Rough figures, taken from calculations and perturbed at random

approximate HSE06 hybrid DFT run on SZn (F-43m, cubic), vacancy-mediated O diffusion on the S sublattice, zinc-blende, q=0 finished: migration barrier (in all three dimensions) = 2.8 eV
approximate HSE06 hybrid DFT run on diamond-cubic Ge (Fd-3m), Bi on Ge's site next to a vacancy of Ge finished: binding energy (positive if they attract) (Fermi level at mid-gap) = 1.67 eV
approximate r2SCAN meta-GGA run on TiO2 (P42/mnm), Cu migration by the interstitial mechanism, rutile, charge +1 finished: migration barrier (along [0 0 1]) = 0.14 eV
approximate HSE06 hybrid DFT run on rhombohedral LaAlO3 (R-3c), Sr on La's site next to interstitial H finished: transition level above valence band (+1/0) = -0.23 eV
approximate HSE06 hybrid DFT run on m-HfO2, Si–Sc defect pair (Si_Hf–Sc_Hf) (remark: the host may rearrange around Sc_Hf–Si_Hf(+1)) finished: transition level above valence band (+1/0) = 0.86 eV
approximate r2SCAN meta-GGA run on Nb (Im-3m), Sn migration by the vacancy mechanism, bcc, on Nb's site, paired with a vacancy of Nb finished: migration barrier (in all three dimensions) = 0.61 eV
approximate HSE06 hybrid DFT run on C (Fd-3m, cubic), H–vacancy defect pair (H_i–V_C) (remark: v_C–H_i(-3) may not be converged) finished: transition level below conduction band (-2/-3) = 0.21 eV
approximate HSE06 hybrid DFT run on cubic O3Y2, substitutional N impurity at the O site (N_O) finished: transition level above valence band (+4/+2) = 1.5 eV